Machine-learning estimates for possibly hypothetical materials (not simulated directly).

With ML-r2SCAN meta-GGA, we obtain for largely disordered Ca3Sc deposited on HfSiO4, interfacial oxygen 4.5 nm⁻² (remark: a learned potential made the glass; this method failed a lab check) an effective workfunction Φ_eff of 3.68 eV.

With ML-r2SCAN meta-GGA, we obtain for crystalline W3Ta deposited on HfO2, interfacial oxygen 7 nm⁻² (remark: a learned potential made the glass; this method failed a lab check) an effective workfunction Φ_eff of 4.12 eV.

With ML-r2SCAN meta-GGA, we obtain for N deposited on SiO2 (remark: a learned potential made the glass; this method failed a lab check) an effective workfunction Φ_eff of 4.02 eV.

With ML-r2SCAN meta-GGA, we obtain for Mo3Y on amorphous SiO2 (remark: a learned potential made the glass; this method failed a lab check) an effective workfunction Φ_eff of 3.37 eV.